- MgInSbTe (space group Pca21): ML-r²SCAN ε∞ (r2SCAN) 8
- Ge0.4Si0.6O2 on top of 4H-SiC: ML-r2SCAN with hybrid band edges (remark: a learned potential made the glass; this method failed a lab check) electron barrier from the semiconductor into the insulator 1.7 eV
- rhombohedral C20H24 (space group R-3, No. 148): ML-r²SCAN ε∞ (r2SCAN) 2.7
- cubic GaNi2Sn (space group Fm-3m, No. 225): ML-r2SCAN+rVV10 bulk modulus B 154 GPa
- interface between VBe and Al2O3: ML-r²SCAN (remark: a learned potential made the glass) ideal work of separation with unrelaxed surfaces 2.7 J m-2
- interface between crystalline Nb3ScN4 and HfO2, interfacial oxygen 2 nm⁻²: ML-r²SCAN (remark: a learned potential made the glass; this method failed a lab check) effective work function (EWF) 4.4 eV
- tetragonal TiVCN (space group P4/nmm, No. 129): ML-r²SCAN heat of formation -1.2 eV/atom
- monolayer SnO/W(100) interface: ML-r2SCAN+rVV10 with HSE06 band edges (remark: this method failed a lab check) electron Schottky barrier 2.0 eV
- trigonal Hf6Ga4CuNiN3 (space group P3m1, No. 156): ML-r²SCAN plasma frequency ωp 2.8 eV
- orthorhombic BaVO3 (space group Pnma, No. 62): ML-r2SCAN+U average linear thermal expansivity at T = 300 K 11 ppm/°C
- Rb2Nb3Pb4I18 (space group P32), at 300 K: ML-r²SCAN phonon thermal conductivity of the isotopically pure crystal 0.24 W/(m·K)
- interface between crystalline MoZn and Al2O3: ML-r²SCAN (remark: a learned potential made the glass) ideal work of separation with unrelaxed surfaces 1.6 J m-2
- C6H3ClN2O4 (space group P212121): ML-r2SCAN and r2SCAN+rVV10 ion-clamped dielectric constant 3.1
- tetragonal Al3InCuTe5 (space group I4/mmm, No. 139): ML-r2SCAN+rVV10 bulk modulus B 33 GPa
- NbSbO5 (space group P212121): ML-r²SCAN shear modulus 60 GPa
- CrIn4TeO12 (space group Pnnm): ML-HSE estimated band gap 2.6 eV